# Properties predicted by machine learning for real and hypothetical materials

compound  space group  case  theory  result
triclinic AlIn3Ga6N2O12  P1  temp. 300 K  ML-DFT-r2SCAN  phonon thermal conductivity of the isotopically pure crystal 17 W/m-K
tetragonal NaTlInAgTe3  I4/mcm  -  ML-r2SCAN+rVV10  lattice contribution to the thermal conductivity at room temperature (directional average, single isotope per element, r2SCAN + BTE) 0.4 W/m-K
hexagonal ordered SnS0.75Se0.25  P6_3mc  -  ML-r2SCAN+rVV10  lattice contribution to the thermal conductivity at room temperature (directional average, single isotope per element, r2SCAN + BTE) 1.8 W/m-K
triclinic BaAs8  P-1  temperature: 300  ML-DFT-r2SCAN  lattice contribution to the thermal conductivity at room temperature (directional average, single isotope per element, r2SCAN + BTE) 1.7 W/m-K